Task: estimate the ML-r2SCAN+rVV10 with HSE06 band edges result for antisite Ga on the Cd sublattice (GaCd) in CdGa4Sb4Se (R3m, rhombohedral) (remark: further charges may be stable).
Answer: E(1+/0) - E_VBM 0.79 eV

Task: estimate the ML-DD-RSH-CAM result for interstitial O (O(i)) in MgSO3 (P21/c, monoclinic) (remark: further charges may be stable).
Answer: E(1+/0) - E_VBM 2.01 eV

Q: What does ML-HSE06 give for O on As's site in Sr3Ge2As4 (C2/c) (remark: further charges may be stable)?
A: The E(1+/0) - E_VBM is 0.99 eV.

Task: estimate the ML-DD-RSH-CAM result for a Si atom occupying a Ga lattice site (SiGa) in InGa2N3 (Cmc21, orthorhombic) (remark: further charges may be stable).
Answer: E(1+/0) - E_VBM 2.44 eV

Task: estimate the ML-DD-RSH-CAM result for an Al atom occupying a Zn lattice site (AlZn) in BaY2ZnO5 (Pnma, orthorhombic) (remark: further charges may be stable).
Answer: E(1+/0) - E_VBM 5.69 eV

Task: estimate the ML-HSE06 result for a Ho atom occupying a Ca lattice site (HoCa) in CaIn2O4 (Fd-3m, cubic) (remark: further charges may be stable; 4f levels left out).
Answer: E(1+/0) - E_VBM 3.58 eV

Q: What does ML-HSE06 give for a missing O atom (VO) in SrRh2O4 (P21/m, monoclinic) (remark: further charges may be stable)?
A: The E(1+/0) - E_VBM is 0.67 eV.

Task: estimate the ML-HSE06 result for an As atom occupying a Sn lattice site (AsSn) in Cu2CdSnTe3S (Cm, monoclinic) (remark: further charges may be stable).
Answer: E(1+/0) - E_VBM 0.46 eV

Q: What does ML-r2SCAN with HSE06 band edges give for a F atom occupying an O lattice site (FO) in ZrSiO4 (I41/a, tetragonal) (remark: further charges may be stable)?
A: The E(1+/0) - E_VBM is 4.92 eV.

Task: estimate the ML-HSE06 result for antisite Se on the Hg sublattice (SeHg) in HgZn2Se3 (P42/mnm, tetragonal) (remark: further charges may be stable).
Answer: E(1+/0) - E_VBM 0.32 eV

Q: What does ML-r2SCAN with HSE06 band edges give for a missing O atom (VO) in orthorhombic WO3 (Pbcn, orthorhombic) (remark: further charges may be stable)?
A: The E(1+/0) - E_VBM is 2.90 eV.

Task: estimate the ML-HSE06 result for a Mn atom occupying a Cu lattice site (MnCu) in Cu2Mo3O8 (P63mc, hexagonal) (remark: further charges may be stable).
Answer: E(1+/0) - E_VBM 1.54 eV

Task: estimate the ML-DD-RSH-CAM result for a Ca atom occupying a Rb lattice site (CaRb) in RbOH·3H2O (P21/c, monoclinic) (remark: further charges may be stable).
Answer: E(1+/0) - E_VBM 8.46 eV

Task: estimate the ML-r2SCAN with HSE06 band edges result for a F atom occupying a Te lattice site (FTe) in CoGeTe (Pbca, orthorhombic) (remark: further charges may be stable).
Answer: E(1+/0) - E_VBM 0.39 eV

Q: What does ML-r2SCAN with HSE06 band edges give for a P atom occupying a Ge lattice site (PGe) in BaGeO3 (C2/c, monoclinic) (remark: further charges may be stable)?
A: The E(1+/0) - E_VBM is 4.32 eV.

Q: What does ML-DD-RSH-CAM give for a missing F atom (VF) in Cs8H5F3 (R-3m, rhombohedral) (remark: further charges may be stable)?
A: The E(1+/0) - E_VBM is 3.74 eV.

Q: What does ML-r2SCAN with HSE06 band edges give for an Al atom occupying a Sr lattice site (AlSr) in SrTa2O6 (P42/mnm, tetragonal) (remark: further charges may be stable)?
A: The E(1+/0) - E_VBM is 3.97 eV.

Q: What does ML-HSE06 give for a Eu atom occupying a Ca lattice site (EuCa) in CaGa2Se4 (I-4, tetragonal) (remark: further charges may be stable)?
A: The E(1+/0) - E_VBM is 0.69 eV.

Task: estimate the ML-r2SCAN with HSE06 band edges result for a Br atom occupying a Se lattice site (BrSe) in ZnRh2Se4 (Fd-3m, cubic) (remark: further charges may be stable).
Answer: E(1+/0) - E_VBM 1.21 eV

Q: What does ML-r2SCAN with HSE06 band edges give for a N atom occupying an O lattice site (NO) in CaAu2O4 (I41/a, tetragonal) (remark: further charges may be stable)?
A: The E(1+/0) - E_VBM is 0.52 eV.

Q: What does ML-r2SCAN+rVV10 with HSE06 band edges give for a Sb atom occupying a Ge lattice site (SbGe) in Mn2GeSe4 olivine (remark: further charges may be stable)?
A: The E(1+/0) - E_VBM is 0.79 eV.

Q: What does ML-r2SCAN with HSE06 band edges give for a N atom occupying an O lattice site (NO) in Ba3Sc4O9 (R-3m, rhombohedral) (remark: further charges may be stable)?
A: The E(1+/0) - E_VBM is 1.51 eV.

Task: estimate the ML-r2SCAN with HSE06 band edges result for a missing Ag atom (VAg) in Ag3ScGeO5 (Cm, monoclinic) (remark: further charges may be stable).
Answer: E(1+/0) - E_VBM 0.26 eV

Q: What does ML-HSE06 give for a Mg atom occupying a Lu lattice site (MgLu) in TlLuTe2 (R-3m, rhombohedral) (remark: further charges may be stable)?
A: The E(1+/0) - E_VBM is 0.01 eV.

Task: estimate the ML-HSE06 result for Ni on W's site in In8W7Se22 (P-6) (remark: further charges may be stable).
Answer: E(1+/0) - E_VBM 0.20 eV

Task: estimate the ML-HSE06 result for O on N's site in BN (F-43m) (remark: further charges may be stable).
Answer: E(1+/0) - E_VBM 5.52 eV

Task: estimate the ML-HSE06 result for interstitial O in K2BaSb2O7 (I4/mmm) (remark: further charges may be stable).
Answer: E(1+/0) - E_VBM 0.99 eV

Q: What does ML-HSE06 give for a Si atom occupying a N lattice site (Si(N)) in Ca3VN3 (Cmcm, orthorhombic) (remark: further charges may be stable)?
A: The E(1+/0) - E_VBM is 0.30 eV.

Q: What does ML-HSE06 give for interstitial N in Cs3P6N11 (P4132) (remark: further charges may be stable)?
A: The E(1+/0) - E_VBM is 1.43 eV.

Q: What does ML-r2SCAN with HSE06 band edges give for a Cu atom occupying a Mg lattice site (CuMg) in ordered Mg0.5Zn0.5O (Pmc21, orthorhombic) (remark: further charges may be stable)?
A: The E(1+/0) - E_VBM is 1.12 eV.

Task: estimate the ML-r2SCAN+rVV10 with HSE06 band edges result for an In atom occupying a Cd lattice site (InCd) in Cd3Te2Se (Cc, monoclinic) (remark: further charges may be stable).
Answer: E(1+/0) - E_VBM 1.47 eV

Q: What does ML-r2SCAN with HSE06 band edges give for a vanadium atom occupying a Pd lattice site in Ca2PdO4 (Pbam, orthorhombic) (remark: further charges may be stable)?
A: The E(1+/0) - E_VBM is 1.35 eV.